formula  symmetry  system  functional  remark  transition level above valence band (+1/0) [eV]
CuZn3InS5  P1  F on S's site  ML-HSE06  further charges may be stable  1.71
La2Se3  Fddd  interstitial H (H_i)  ML-HSE06  further charges may be stable  1.71
Ca2LaNbO6  Pc  Zr on La's site  ML-DD-RSH-CAM  further charges may be stable  5.13
CaAu2O4  I4_1/a  Cl dopant on an O site (Cl_O)  ML-r²SCAN with HSE06 band edges  further charges may be stable  2.59
HoTaO4  C2/c  Zr dopant on a Ho site (Zr_Ho)  ML-HSE06  further charges may be stable; 4f levels left out  4.92
BaY2O4  Fd-3m  O interstitial (O_i)  ML-r²SCAN with HSE06 band edges  further charges may be stable  0.63
CdBe2S3  Fdd2  Cd on S's site  ML-r²SCAN with HSE06 band edges  further charges may be stable  2.55
HfWO5  P4/nmm  O vacancy (V_O)  ML-HSE06  further charges may be stable  3.59